Estimates, from a fitted model

For each compound: ML-estimated shear modulus μ [GPa]; ML-estimated formation enthalpy per atom [eV atom⁻¹]
Ag2.9Tl0.85Ga0.15 18.1 0.02
Y2Sb 39.6 -1.0
SrCo1.98Ni0.02As2 37.4 -0.63
Ni9AlSr2 54 -0.19
TaCoB3 196 -0.61
Bi2FeO2 25.7 -0.9
Pb3Sn 11.8 -0.02
RhAl2 80 -0.8
V2CS 109 -0.78
Al0.48Tl0.32Ni6.32W0.88 (No. 221) 82 -0.12
Ba0.01Mg0.99H2O2 (No. 164) 36.9 -1.9
AlZr4N3 110 -1.6
Mg2Si0.79Sn0.2Sb0.009Te0.001 44.3 -0.24
I2CrSbO6 29.1 -1.3
Zr0.02Ti0.98C0.97 191 -1.0
Cd2O 21.9 -0.73
Al3Fe5O12 86 -2.4
FZrHf (No. 229) 67 -1.8
InTa3 56 -0.03
Rh0.9Ni0.1 128 0.01
MoC 238 -0.19
V2.24Pt0.76Ge 77 -0.46
Pd0.94O0.06Rh 87 0.01
Cu2BaGeO4 32.9 -1.8